formula; symmetry; functional; hole eff. mass [m0]
Cl6 K2 Pb1 Sr1; Fm-3m, cubic; ML-r²SCAN+rVV10; 1.64
Br4 Ce3 Cl8 Fe1; Imma, orthorhombic; ML-r²SCAN+U+rVV10; 38
La1 Nb1 O6 Pt1; Pc, monoclinic; ML-r2SCAN meta-GGA; 3.4
As1 Ba2 Cl1; R-3m, rhombohedral; ML-r²SCAN+rVV10; 4.2
Br6 K3 U1; P21/c, monoclinic; ML-r²SCAN+U+rVV10; 38
Ba1 Bi1 La1 Ni1 O6; P1, triclinic; ML-r²SCAN+U; 1.49
Bi1 S4 Sc1 Tl2; P2/m, monoclinic; ML-r²SCAN+rVV10; 0.34
ordered Sr0.5Ca0.5CrO4; I-4m2, tetragonal; ML-r2SCAN meta-GGA; 5.1
Ba1 O9 Si4; Ama2, orthorhombic; ML-r2SCAN meta-GGA; 4.1
HfTi3S4O4; P-1; ML-r2SCAN meta-GGA; 0.70
Nb2 O9 V4; P3c1, trigonal; ML-r²SCAN+U; 8.4
Ca2 Cu1 O6 Ta1; P21/c, monoclinic; ML-r²SCAN+U; 3.5